Estimates for ideal, clean interfaces

Within estimated r²SCAN+rVV10, P63/mmc Re(10-10) on C2/m NbAs2(001) is found to have a work of interfacial separation of 3.92 J/m2.

Within estimated r²SCAN+rVV10, the hexagonal Nb2AlC(0001)/hexagonal Pt2Si3(0001) interface is found to have a work of interfacial separation of 4.4 J/m2.

Within estimated r²SCAN+rVV10, C2/m Ga4GeO8(001) on P3121 Te(10-10) is found to have a work of interfacial separation of 0.36 J/m2.

Within estimated r²SCAN+rVV10, the B2 ThTe(110)/hexagonal MoTe2(0001) interface (remark: this method failed a lab check: work of separation) is found to have a work of interfacial separation of 0.79 J/m2.

Within estimated r²SCAN+rVV10, the hexagonal ZrNi3(10-11)/trigonal TiSe2(0001) interface is found to have a work of interfacial separation of 2.01 J/m2.

Within estimated r²SCAN+rVV10, the cubic TaC(100)/trigonal BaMg2As2(0001) interface (remark: this method failed a lab check: work of separation) is found to have a work of interfacial separation of 0.94 J/m2.

Within estimated r²SCAN+rVV10, the orthorhombic Pd2B(110)/cubic RhSi(110) interface is found to have a work of interfacial separation of 3.02 J/m2.

Fm-3m Au(111) on P-3m1 ZrTe2(0001) was studied in estimated r²SCAN+rVV10, where its work of interfacial separation equals 0.78 J/m2.

Within estimated r²SCAN+rVV10, the hexagonal Cd(10-10)/hexagonal LaCu2(10-11) interface is found to have a work of interfacial separation of 1.85 J/m2.

Within estimated r²SCAN+rVV10, the tetragonal CrO2(101)/orthorhombic ScGe(111) interface is found to have a work of interfacial separation of 2.83 J/m2.

the cubic MgAg(111)/hexagonal CrSb(0001) interface was studied in estimated r²SCAN+rVV10, where its work of interfacial separation equals 1.91 J/m2.

the trigonal GaPO4(0001)/trigonal SrMg2N2(0001) interface was studied in estimated r²SCAN+rVV10, where its work of interfacial separation equals 2.53 J/m2.